formula & space group & case & functional & remark & result \\
\hline
Mo2GaC(0001) [P63/mmc]/ZnO(10-10) [P63mc] interface & - & - & ML-r2SCAN+rVV10 with HSE06 band edges & this method failed a lab check & Schottky barrier to the conduction band -0.03 eV \\
KAg3Sn2 & P6/mmm & - & ML-r2SCAN & - & bulk resistivity at room temperature 23.4 μΩ-cm \\
Ra2LiCa2AgHg2Te6 & P-1 & - & ML-DD-r2SCANH with spin-orbit coupling & - & estimated E_g 1.75 eV \\
Ta6NbB10C & P6/mmm & - & ML-r2SCAN & - & formation energy -0.77 eV per atom \\
RaY2PdO5 & P4/mbm & (301) surface, from the bulk band edges & ML-HSE06 & - & ionization potential (IP) 4.87 eV \\
Na3AgMgMoO6 & C2 & - & ML-r2SCAN & - & estimated E_g 1.53 eV \\
K2GeSe3 & P-1 & Br_Se center & ML-r2SCAN+rVV10 with HSE06 band edges & further charges may be stable & (0/-1) level relative to the valence band maximum 1.65 eV \\
manganese ditelluride (MnTe2) & Pbcn & (221) surface & ML-r2SCAN & - & work function 5.06 eV \\
Zr5MnCoGe4 & P-3c1 & (0001) surface & ML-r2SCAN & - & work function 3.47 eV \\
hafnium monosilicide (HfSi) & Pnma & - & ML-r2SCAN & - & direction-averaged coefficient of linear thermal expansion (CLTE) at 300 K 7.4 ppm/°C \\
TiSe2(0001) [P-3m1]/Cu3NbS4(110) [P-43m] interface & - & - & ML-r2SCAN+rVV10 with HSE06 band edges & this method failed a lab check & Schottky barrier to the conduction band 2.04 eV \\
TiAl(101) [P4/mmm]/Si(111) [Fd-3m] interface, coincidence cell 2 & - & - & ML-r2SCAN+rVV10 with HSE06 band edges & this method failed a lab check & Schottky barrier to the conduction band 0.40 eV \\
Sr(001) on NbN(001) (rock salt structure) & - & - & ML-r2SCAN+rVV10 & this method failed a lab check & work of separation 1.08 J/m² \\
LiCuAlBS4 & Pc & (010) surface & ML-RPBE & - & ΔE_O (RPBE) 1.21 eV \\
AgGa3 & Pmm2 & (100) surface & ML-r2SCAN & - & surface energy per unit area 0.55 J/m² \\
KBaNbS4 & Pnma & - & ML-r2SCAN+rVV10 & - & conduction-band effective mass 1.63 mₑ \\